Surrogate-model predictions

Within ML-predicted HSE06, O-vacancy-assisted migration of O-site Br in monoclinic HfO2 (q = +1) is found to have a migration barrier of 3.02 eV.